# Properties predicted by machine learning (not first-principles results)

Calculations on triclinic Cs2Na3In4CuTe9 (P-1, no. 2) with ML-r²SCAN+rVV10 yield a hole mass of 1.71 m_e. With ML-DFT-r2SCAN, we obtain for the (112) facet of orthorhombic Pd3Se (Cmcm, no. 63) an adsorption energy of CO by r2SCAN of -1.81 eV. Calculations on Mg12Ga6Al (R-3) with ML-DFT-r2SCAN yield an estimated band gap of 0.00 eV. With ML-r²SCAN+rVV10, we obtain for amorphous Si34C46N20 (at.%, ρ = 2.348 g/cm³) (remark: a learned potential made the glass) a Young's modulus of 179 GPa. Calculations on rhombohedral SrCaGeTe3 (R-3m, no. 166) with ML-r²SCAN and r²SCAN+rVV10 yield an electronic permittivity of 9.0. With ML-r²SCAN+rVV10, we obtain for amorphous (TiO2)0.684(Y2O3)0.316 (remark: a learned potential made the glass) a formation energy of -3.62 eV/atom. With ML-r²SCAN+rVV10, we obtain for amorphous Hf0.6Si0.4O1.769N0.154 (remark: a learned potential made the glass) a density of 6.64 g/cm³. With ML-DFT-r2SCAN, we obtain for amorphous Al48Mg48Ta4 oxide (remark: a learned potential made the glass) a formation energy of -2.99 eV/atom.